Predictions of a model fitted to DFT for possibly hypothetical materials (not simulated directly).

Task: estimate the ML-r2SCAN with HSE06's shift result for a-Sn<sub>43</sub>Ge<sub>21</sub>Se<sub>23</sub>S<sub>13</sub> (at.%) (remark: a learned potential made the glass; this method failed a lab check).
Answer: predicted Tauc gap 0.33 eV

Q: What does ML-r2SCAN with HSE06's shift give for a-La<sub>2</sub>O<sub>3</sub>–Al<sub>2</sub>O<sub>3</sub>–ZrO<sub>2</sub>–SiO<sub>2</sub> (44.3 mol% La<sub>2</sub>O<sub>3</sub>, 19.7 mol% Al<sub>2</sub>O<sub>3</sub>, 23 mol% ZrO<sub>2</sub>, 13.1 mol% SiO<sub>2</sub>) (remark: a learned potential made the glass; this method failed a lab check)?
A: The predicted Tauc gap is 5.49 eV.

Q: What does ML-r2SCAN with HSE06's shift give for amorphous Si96Sb4 oxide (remark: a learned potential made the glass; this method failed a lab check)?
A: The predicted Tauc gap is 6.31 eV.

Q: What does ML-r2SCAN with HSE06's shift give for a-SnO<sub>2</sub>–Al<sub>2</sub>O<sub>3</sub>–WO<sub>3</sub>–ZnO (50.8 mol% SnO<sub>2</sub>, 13 mol% Al<sub>2</sub>O<sub>3</sub>, 22.6 mol% WO<sub>3</sub>, 13.6 mol% ZnO) (remark: a learned potential made the glass; this method failed a lab check)?
A: The predicted Tauc gap is 3.71 eV.

Q: What does ML-r2SCAN with HSE06's shift give for a-Ge<sub>49</sub>As<sub>14</sub>Sb<sub>11</sub>Te<sub>26</sub> (at.%) (remark: a learned potential made the glass; this method failed a lab check)?
A: The predicted Tauc gap is 0.32 eV.

Q: What does ML-r2SCAN with HSE06's shift give for amorphous In29Se71 (remark: a learned potential made the glass; this method failed a lab check)?
A: The predicted Tauc gap is 1.32 eV.

Task: estimate the ML-r2SCAN with HSE06's shift result for a-SiO<sub>2</sub>–Al<sub>2</sub>O<sub>3</sub>–GeO<sub>2</sub>–B<sub>2</sub>O<sub>3</sub> (67.4 mol% SiO<sub>2</sub>, 12.2 mol% Al<sub>2</sub>O<sub>3</sub>, 16.3 mol% GeO<sub>2</sub>, 4.1 mol% B<sub>2</sub>O<sub>3</sub>) (remark: a learned potential made the glass; this method failed a lab check).
Answer: predicted Tauc gap 5.81 eV

Task: estimate the ML-r2SCAN with HSE06's shift result for a-MgO–Ga<sub>2</sub>O<sub>3</sub> (66.7 mol% MgO, 33.3 mol% Ga<sub>2</sub>O<sub>3</sub>) (remark: a learned potential made the glass; this method failed a lab check).
Answer: predicted Tauc gap 3.62 eV

Task: estimate the ML-r2SCAN with HSE06's shift result for a-In<sub>3</sub>Ge<sub>53</sub>Te<sub>19</sub>Se<sub>25</sub> (at.%) (remark: a learned potential made the glass; this method failed a lab check).
Answer: predicted Tauc gap 0.45 eV

Q: What does ML-r2SCAN with HSE06's shift give for amorphous Sb16Ta6S78 (remark: a learned potential made the glass; this method failed a lab check)?
A: The predicted Tauc gap is 1.74 eV.

Q: What does ML-r2SCAN with HSE06's shift give for amorphous Zr73Bi21W6 oxide (remark: a learned potential made the glass; this method failed a lab check)?
A: The predicted Tauc gap is 4.01 eV.

Task: estimate the ML-r2SCAN with HSE06's shift result for a-Si<sub>21</sub>As<sub>6</sub>Te<sub>29</sub>Se<sub>44</sub> (at.%) (remark: a learned potential made the glass; this method failed a lab check).
Answer: predicted Tauc gap 1.29 eV

Q: What does ML-r2SCAN with HSE06's shift give for amorphous Ba52Hf48 oxynitride with 35% N (remark: a learned potential made the glass; this method failed a lab check)?
A: The predicted Tauc gap is 3.20 eV.

Q: What does ML-r2SCAN with HSE06's shift give for a-B<sub>2</sub>O<sub>3</sub>–P<sub>2</sub>O<sub>5</sub>–SiO<sub>2</sub> (48.2 mol% B<sub>2</sub>O<sub>3</sub>, 27.2 mol% P<sub>2</sub>O<sub>5</sub>, 24.6 mol% SiO<sub>2</sub>) (remark: a learned potential made the glass; this method failed a lab check)?
A: The predicted Tauc gap is 7.68 eV.

Task: estimate the ML-r2SCAN with HSE06's shift result for amorphous Si64Zr29B7 oxide (remark: a learned potential made the glass; this method failed a lab check).
Answer: predicted Tauc gap 5.87 eV

Q: What does ML-r2SCAN with HSE06's shift give for amorphous Nb51Zr49 oxynitride with 14% N (remark: a learned potential made the glass; this method failed a lab check)?
A: The predicted Tauc gap is 3.58 eV.